These calculated values have been blurred a little, so none is exact

approximate hybrid DFT (HSE06) gives a pair made of Be replacing Si and P replacing C in 4H-carborundum (P63mc) a transition level above valence band (+1/0) of 0.13 eV.